Ag3(CdO3)2 in P-1 / ML-r2SCAN+rVV10 (remark: without LO-TO splitting) / maximum zone-center phonon frequency (no LO-TO splitting) 600 cm-1
Ca2(O2)F4 in C2/m / ML-r2SCAN+rVV10 (remark: without LO-TO splitting) / maximum zone-center phonon frequency (no LO-TO splitting) 1419 cm-1
Ra2MnSeSF2 in P-4m2 / ML-r2SCAN meta-GGA (remark: without LO-TO splitting) / maximum zone-center phonon frequency (no LO-TO splitting) 303 cm-1
La2CuZnSb2O2 in P-4m2 / ML-r2SCAN meta-GGA (remark: without LO-TO splitting) / maximum zone-center phonon frequency (no LO-TO splitting) 398 cm-1
GdCaPO in Pmmn / ML-r2SCAN meta-GGA (remark: without LO-TO splitting) / maximum zone-center phonon frequency (no LO-TO splitting) 489 cm-1
K3LiNp2Se6 in C2/m / ML-r2SCAN+rVV10 (remark: without LO-TO splitting) / maximum zone-center phonon frequency (no LO-TO splitting) 226 cm-1
GdAu3O6 in P63mc / ML-r2SCAN meta-GGA (remark: without LO-TO splitting) / maximum zone-center phonon frequency (no LO-TO splitting) 690 cm-1
Sr4Sn2N in I41/amd / ML-r2SCAN meta-GGA (remark: without LO-TO splitting) / maximum zone-center phonon frequency (no LO-TO splitting) 374 cm-1
Mo2CCu in P6_3/mmc / ML-r2SCAN meta-GGA (remark: without LO-TO splitting) / maximum zone-center phonon frequency (no LO-TO splitting) 625 cm-1
Cu3VTe3Se in R3m / ML-r2SCAN+rVV10 (remark: without LO-TO splitting) / maximum zone-center phonon frequency (no LO-TO splitting) 331 cm-1
In3(VO4)2(OH)2 in P21/c / ML-r2SCAN+U (remark: without LO-TO splitting) / maximum zone-center phonon frequency (no LO-TO splitting) 3576 cm-1
K2WCl2F4 in C2/m / ML-r2SCAN+U (remark: without LO-TO splitting) / maximum zone-center phonon frequency (no LO-TO splitting) 573 cm-1
GaCrBiO6 in C2/c / ML-r2SCAN+U (remark: without LO-TO splitting) / maximum zone-center phonon frequency (no LO-TO splitting) 716 cm-1
Sb2S3 in P-1 / ML-r2SCAN+rVV10 (remark: without LO-TO splitting) / maximum zone-center phonon frequency (no LO-TO splitting) 346 cm-1
Mg6Zn7Hg2Te15 in R-3 / ML-r2SCAN meta-GGA (remark: without LO-TO splitting) / maximum zone-center phonon frequency (no LO-TO splitting) 282 cm-1
CdZn4O5 in Pmn21 / ML-r2SCAN+rVV10 (remark: without LO-TO splitting) / maximum zone-center phonon frequency (no LO-TO splitting) 565 cm-1
Ca3Sm2Ho2O9 in R32 / ML-r2SCAN meta-GGA (remark: without LO-TO splitting) / maximum zone-center phonon frequency (no LO-TO splitting) 613 cm-1
MgLa4Ti4O15 in P-3c1 / ML-DFT (PBEsol) (remark: without LO-TO splitting) / maximum zone-center phonon frequency (no LO-TO splitting) 776 cm-1
Y4Ge7AsPd5Rh7 in R3m / ML-r2SCAN meta-GGA (remark: without LO-TO splitting) / maximum zone-center phonon frequency (no LO-TO splitting) 273 cm-1
SrCuTlOSe2 in P2_1/m / ML-r2SCAN meta-GGA (remark: without LO-TO splitting) / maximum zone-center phonon frequency (no LO-TO splitting) 590 cm-1
BaNaAl2PS4 in P2_1/m / ML-r2SCAN+rVV10 (remark: without LO-TO splitting) / maximum zone-center phonon frequency (no LO-TO splitting) 547 cm-1
AgZnScSe3 in Cm / ML-r2SCAN+rVV10 (remark: without LO-TO splitting) / maximum zone-center phonon frequency (no LO-TO splitting) 277 cm-1
MgDy2S4 in I4_1/amd / ML-HSE06 hybrid DFT (remark: without LO-TO splitting) / maximum zone-center phonon frequency (no LO-TO splitting) 368 cm-1
In6Ga4Cu3Ni9Ag2 in P6/mmm / ML-r2SCAN meta-GGA (remark: without LO-TO splitting) / maximum zone-center phonon frequency (no LO-TO splitting) 289 cm-1